{"formula": "BaMgTe2", "sg": "Fdd2", "case": "(010) surface", "xc": "ML-RPBE", "adsorption energy of H by RPBE [eV]": 1.25}
{"formula": "anti-CdI2-type Ta2C(0001) covered by Li(110)", "xc": "ML-r²SCAN+rVV10", "remark": "this method failed a lab check", "work of separation [J/m²]": 2.32}
{"formula": "SrGeSn2", "sg": "Cmcm", "xc": "ML-r²SCAN+rVV10", "bulk modulus [GPa]": 43.8}
{"formula": "C6H15Cl3N3In3", "sg": "P-1", "xc": "ML-HSE06", "predicted band gap [eV]": 4.64}